Predictions of a model fitted to DFT (not calculations).

Calculations on Ti₂RbCsSe₅ (space group P3̄m1) with ML-r²SCAN+rVV10 yield an estimated band-gap energy of 0.41 eV.
Calculations on In₂Sc₃Se₇ (space group P3) with ML-r²SCAN+rVV10 yield an estimated band-gap energy of 0.13 eV.
With ML-r²SCAN+rVV10, we obtain for RbMgPO4·6H2O (space group P21) an estimated band-gap energy of 5.42 eV.
Calculations on SnAuTi₆ (space group Pm3̄) with ML-r²SCAN yield an estimated band-gap energy of 0.00 eV.
With ML-r²SCAN, we obtain for ZnMn₂W (space group Fm3̄m) an estimated band-gap energy of 0.00 eV.
With ML-r²SCAN+rVV10, we obtain for Hg₃Sn₃Cd₂MgS₁₂ (space group I4̄) an estimated band-gap energy of 1.43 eV.
Calculations on SnHgEuSe₄ (space group Ama2) with ML-r²SCAN+rVV10 yield an estimated band-gap energy of 0.07 eV.
With ML-r²SCAN+rVV10, we obtain for Sb₂Si₂Se (space group R3̄m) an estimated band-gap energy of 0.00 eV.
With ML-r²SCAN+rVV10, we obtain for TiCrCdSe₃S (space group Cm) an estimated band-gap energy of 0.05 eV.
Calculations on BiBa₂NaSe (space group P6₃/mmc) with ML-r²SCAN yield an estimated band-gap energy of 1.07 eV.
Calculations on Nb₄IrBa₃LiO₁₅ (space group P1̄) with ML-r²SCAN yield an estimated band-gap energy of 1.29 eV.
Calculations on MnSrLa₂O₆ (space group P2₁/c) with ML-r²SCAN+U yield an estimated band-gap energy of 2.78 eV.